Estimated by a model fitted to DFT

According to ML-estimated hybrid DFT (HSE06), I_O-As_O in alpha-quartz SiO2 has a binding energy (positive if they attract) (As_O(+2) + I_O(+1) → As_O–I_O(+3)) of -0.29 eV.

At the estimated hybrid DFT (HSE06) level, Ti_Zr-Ta_Zr in monoclinic ZrO2 shows a binding energy (positive if they attract) (Ta_Zr(+1) + Ti_Zr(-1) → Ta_Zr–Ti_Zr(0)) of 0.28 eV.

According to estimated hybrid DFT (HSE06), W_Hf-B_Hf in ordered Hf0.5Zr0.5O2 [Pc, #7] (ordered alloy phase) has a binding energy (positive if they attract) (B_Hf(+2) + W_Hf(+2) → B_Hf–W_Hf(+4)) of 0.12 eV.

According to estimated hybrid DFT (HSE06), N_O-Li_Al in α-Al2O3 [R-3c, #167] has a binding energy (positive if they attract) (Li_Al(-1) + N_O(+1) → Li_Al–N_O(0)) of 2.34 eV.

At the ML-hybrid DFT (HSE06) level, S on O's site next to interstitial Na in HfO2 [Pca21] shows a binding energy (positive if they attract) (S_O(0) + Na_i(+1) → S_O–Na_i(+1)) of 0.13 eV.

At the ML-hybrid DFT (HSE06) level, v_Si-P_Si in 4H-SiC [P63mc, #186] shows a binding energy (positive if they attract) (P_Si(+1) + v_Si(-4) → P_Si–v_Si(-3)) of 1.92 eV.

At the ML-hybrid DFT (HSE06) level, Ag on Ga's site next to Sc on In's site in CuAu-I ordered InGaAs2 [P-4m2] (an ordered alloy) shows a binding energy (positive if they attract) (between neutral defects) of 0.04 eV.

According to ML-estimated hybrid DFT (HSE06), Mo_Ga-Mg_Ga in beta-Ga2O3 [C2/m, #12] has a binding energy (positive if they attract) (between neutral defects) of 2.84 eV.

At the ML-estimated hybrid DFT (HSE06) level, C on N's site next to Mo on Ga's site in wurtzite GaN [P63mc] shows a binding energy (positive if they attract) (C_N(-1) + Mo_Ga(+2) → C_N–Mo_Ga(+1)) of 1.67 eV.

According to estimated hybrid DFT (HSE06), Ta_Zn-In_Zn in zincite (ZnO) has a binding energy (positive if they attract) (Fermi level at the conduction band's bottom) of -0.4 eV.

At the ML-predicted hybrid DFT (HSE06) level, Ge_In-Cl_O in bixbyite In2O3 shows a binding energy (positive if they attract) (Cl_O(+1) + Ge_In(+1) → Cl_O–Ge_In(+2)) of -0.34 eV.

According to ML-predicted hybrid DFT (HSE06), Ti_Al-Sn_Al in wurtzite AlN [P63mc, #186] has a binding energy (positive if they attract) (Sn_Al(-1) + Ti_Al(-1) → Sn_Al–Ti_Al(-2)) of 0.23 eV.

According to ML-estimated hybrid DFT (HSE06), Cu_i-Bi_Si in Si-I has a binding energy (positive if they attract) (Fermi level at the conduction band's bottom) of 0.31 eV.

According to ML-estimated hybrid DFT (HSE06), Sc on Sn's site next to Sr on Sn's site in rutile SnO2 [P42/mnm] has a binding energy (positive if they attract) (Sc_Sn(-1) + Sr_Sn(-2) → Sc_Sn–Sr_Sn(-3)) of -0.76 eV.

At the ML-predicted hybrid DFT (HSE06) level, K_i-H_i in cubic diamond (C) shows a binding energy (positive if they attract) (H_i(0) + K_i(+1) → H_i–K_i(+1)) of 0.44 eV.

At the surrogate hybrid DFT (HSE06) level, C on Ce's site next to Y on Ce's site in ceria (CeO2) [Fm-3m] shows a binding energy (positive if they attract) (C_Ce(-2) + Y_Ce(-1) → C_Ce–Y_Ce(-3)) of 0.21 eV.